VZn on amorphous HfO2 by ML-r²SCAN (remark: a learned potential made the glass) → unrelaxed work of separation 1.48 J/m2
LaW on amorphous HfO2 with 7 O/nm² between them by ML-r²SCAN (remark: a learned potential made the glass) → unrelaxed work of separation 2.99 J/m2
largely disordered AlLu electrode on a-ZrO2 by ML-r²SCAN (remark: a learned potential made the glass) → unrelaxed work of separation 4.20 J/m2
crystalline Fe3TiN4 electrode on a-Al2O3 by ML-r²SCAN (remark: a learned potential made the glass) → unrelaxed work of separation 1.34 J/m2